Values estimated by a neural network for possibly hypothetical materials (not simulated directly).

crystal  symmetry  system  functional  remark  result
La3CuAs2S2  Fdd2  -  ML-r²SCAN  -  shear modulus 40 GPa
AlSb/In0.9375Al0.0625As0.875Sb0.125 on Al0.875Ga0.125Sb(001)  -  -  ML-HSE06 + SOC  this method failed a lab check  electron barrier from the first layer into the second -1.4 eV
orthorhombic SrGdO2F  Pnma  -  ML-HSE  -  electronic permittivity 3.2
AgMo3SeS2  Pm  -  ML-r2SCAN+rVV10  -  formation energy -0.5 eV/atom
monoclinic Pb3Ga10TiO20  C2/m  -  ML-r²SCAN  -  electron effective mass 2.0 m_e
orthorhombic Eu2Pt2SiC  Immm  -  ML-r²SCAN  -  shear modulus 37 GPa
β-Al0.25In0.5Ga1.25O3/β-AlInxGa1−xO3 (x = 0.5), coherently strained to (001)-oriented β-In0.25Ga1.75O3  -  -  an ML model of a dielectric-dependent hybrid + SOC  this method failed a lab check  hole barrier from the first layer into the second 0.2 eV
cubic Mg3BeS4  P-43m  neutral missing S atom, S-rich  ML-r²SCAN  -  formation energy 4.7 eV